| Compound | Symmetry | Functional | Universal anisotropy |
|---|---|---|---|
| Ca3Y3LiS8 | R-3m | ML-r2SCAN | 0.30 |
| BaSe₃ | Pc, No. 7 | ML-r²SCAN+rVV10 | 1.15 |
| ZnGe₃Pd₂₀Pt₁₆ | P2, No. 3 | ML-r2SCAN | 0.62 |
| Sn₂Ni₅As | I4/mmm, No. 139 | ML-r2SCAN | 0.55 |
| Pt₂VTi₃Hf₃ | C2/c, No. 15 | ML-r2SCAN | 0.31 |
| IrRh₂Mg₅ | I4/mmm, No. 139 | ML-r2SCAN | 1.20 |
| InLa₃Te₆ | Cmc2₁, No. 36 | ML-r2SCAN | 0.34 |
| Ni₃Co₄ZrY₂ | R3̄c, No. 167 | ML-r2SCAN | 0.81 |
| CdTl₄Br₆ | R3̄c, No. 167 | ML-r²SCAN+rVV10 | 0.31 |
| La₄SbN₂ | Cmcm, No. 63 | ML-r2SCAN | 0.229 |
| Cu₃Cr₂Se₆O₁₈ | P2₁/c, No. 14 | ML-r2SCAN | 0.77 |
| Al₇Pd₂Y₂Sr | R3̄m, No. 166 | ML-r2SCAN | 0.033 |
| SnNiTeO₆ | P3̄1c, No. 163 | ML-r²SCAN+U | 0.234 |
| CrW₃Nb₄ | P4/mmm, No. 123 | ML-r2SCAN | 0.44 |
| Ir₂Pu | P4/nmm, No. 129 | ML-r2SCAN | 0.38 |
| Ca2Pd3Pt | R-3m | ML-r2SCAN | 0.38 |
| Th3FeSi4C | P2 | ML-r2SCAN | 0.166 |
| ordered SrGa₂SiTe₁.₅S₄.₅ | P1, No. 1 | ML-r2SCAN | 1.09 |
| Pt₃Ge | P222₁, No. 17 | ML-r2SCAN | 0.57 |
| Co₇TaGd₈C₇N | P4₂/mmc, No. 131 | ML-r2SCAN | 0.72 |
| In₄Pd₁₅V | P4/mmm, No. 123 | ML-r2SCAN | 1.37 |
| Au₂Pt₂Ni | C2/m, No. 12 | ML-r2SCAN | 1.10 |
| SnY₂Te | R3̄m, No. 166 | ML-r2SCAN | 1.41 |
| BaSn2As2 | P42mc | ML-r²SCAN+rVV10 | 0.40 |